A fitted model's guesses for possibly hypothetical materials (not simulated directly):

We ran ML-r2SCAN+rVV10 on non-crystalline Al25Se40S35 (remark: a learned potential made the glass) and found that its E_form is -0.55 eV per atom.

When Ga-site Cd (Cd_Ga) in NaLaGa4S8 (No. 70) (optimal growth conditions for forming the defect) is calculated with ML-r2SCAN with HSE06 band edges (remark: further charges may be stable), the defect formation energy at mid-gap is 0.63 eV.

We ran ML-r²SCAN on a Cu2AgZn(010) slab (No. 59) and found that its surface energy σ is 1.22 J/m².

We ran ML-r²SCAN on non-crystalline Hf12Si6Te82 (remark: a learned potential made the glass) and found that its static dielectric constant ε0 is 25.4.